Machine-learning estimates, not calculations

crystal	method	remark	work of separation [J/m²]
Pm-3n Nb3Sn(100) on Fm-3m ZrN(100)	ML-r2SCAN+rVV10	-	2.73
Zr5Te4(100) grown on HfRu(100)	ML-r2SCAN+rVV10	-	2.82
P-31m Ta2N(0001) on Pnma BaSi2O5(100)	ML-r2SCAN+rVV10	this method failed a lab check: work of separation	0.31
YNi2(100) grown on W5Si3(100)	ML-r2SCAN+rVV10	-	3.13
Cr(110) on a B-terminated VB2(0001) substrate	ML-r2SCAN+rVV10	this method has passed no lab check, and failed one on pairs that react	5.26
MoGe2(001) grown on Mg(10-10)	ML-r2SCAN+rVV10	-	2.16
TaN(10-10) (P-6m2) grown on NiSb2(101)	ML-r2SCAN+rVV10	-	0.85
ThNi2(10-10) grown on Sr3BiN(110)	ML-r2SCAN+rVV10	this method failed a lab check: work of separation	1.79
ZnSiN2(010) grown on polar orthorhombic ZrO2(100)	ML-r2SCAN+rVV10	-	2.92
I-42d CdSnAs2(110) on P3121 Te(10-10)	ML-r2SCAN+rVV10	-	0.54
Pt2B(0001) grown on LaCu2(0001)	ML-r2SCAN+rVV10	-	3.19
Cr3C2(100) grown on ScPd3(100)	ML-r2SCAN+rVV10	-	3.83